| compound | functional | remark | volumetric mass density [g/cm^3] |
|---|---|---|---|
| melt-quenched amorphous 74.8Sc2O3·19.8SiO2·5.4Ta2O5 | ML-r2SCAN+rVV10 | a learned potential made the glass | 4.06 |